At the ML-DD-r²SCANH with spin-orbit coupling level, triclinic W₇S₃₀ (space group P1, #1) shows an estimated band gap of 2.5 eV.

At the ML-HSE06 + spin-orbit coupling level, the AlGaN (87.5% Al)/InGaN (25% In) heterojunction (substrate: GaN(0001)) (remark: this method failed a lab check) shows an electron barrier from the first layer into the second of -1.6 eV.

According to ML-HSE06, K2Na2NiMo3O12 (space group P4mm) has an estimated band gap of 4.5 eV.

According to ML-HSE06 + spin-orbit coupling, the InAs/InAlP (50% In) heterojunction (substrate: GaSb(001)) (remark: this method failed a lab check) has an electron barrier from the first layer into the second of 0.8 eV.

According to ML-HSE06 + spin-orbit coupling, In0.75Al0.25As0.3125P0.125Sb0.5625/CdTe on Hg0.625Mg0.375Te(001) (remark: this method failed a lab check) has a hole barrier from the first layer into the second of 0.5 eV.

According to ML-r²SCAN+rVV10, cubic YGa(211) surface (space group Pm-3m, #221) has a surface energy of 1.3 J/m².

According to ML-r²SCAN+rVV10, orthorhombic Cs₂Ir₃C₁₁ (space group Imma, #74) has an estimated band gap of 0.0 eV.

According to ML-r2SCAN, orthorhombic RbTlF₂ (space group Pmc2₁, #26) has a static dielectric constant of 11.